Approximate values from a learned model for real and hypothetical materials.

YTl3Ag4Te4Se4 (P-1) was studied in ML-DFT (r2SCAN) (remark: without LO-TO splitting), where its highest zone-center phonon frequency equals 188 cm-1.

Within ML-DFT (r2SCAN), ScPdAl (Pnma) (remark: without LO-TO splitting) is found to have a highest zone-center phonon frequency of 324 cm-1.

Within ML-DFT (r2SCAN), monoclinic CaIrO4 (P2/c, monoclinic) (remark: without LO-TO splitting) is found to have a highest zone-center phonon frequency of 781 cm-1.

Within ML-DFT (r2SCAN), orthorhombic YCdScS4 (Pnnn, orthorhombic) (remark: without LO-TO splitting) is found to have a highest zone-center phonon frequency of 366 cm-1.

monoclinic thallium tetrafluoroaluminate (P21/c, monoclinic) was studied in ML-DFT (r2SCAN) (remark: without LO-TO splitting), where its highest zone-center phonon frequency equals 682 cm-1.

cubic Tl3SbSe3 (P213, cubic) was studied in ML-r2SCAN+rVV10 (remark: without LO-TO splitting), where its highest zone-center phonon frequency equals 199 cm-1.

tetragonal lutetium titanate (I41/a, tetragonal) was studied in ML-r2SCAN+U (remark: without LO-TO splitting), where its highest zone-center phonon frequency equals 812 cm-1.

Within ML-hybrid DFT (HSE06), hexagonal La3NiAlO7 (P63, hexagonal) (remark: without LO-TO splitting) is found to have a highest zone-center phonon frequency of 805 cm-1.